These calculated values have been blurred a little, so none is exact

baddeleyite-type hafnium oxide, substitutional tantalum impurity at the hafnium site complexed with a substitutional magnesium impurity at the hafnium site by approximate HSE06 → complex binding energy for (Mg_{Hf}-Ta_{Hf})[3-] formed from Mg_{Hf}[2-] + Ta_{Hf}[-] (energy cost of separating the pair) -0.6 eV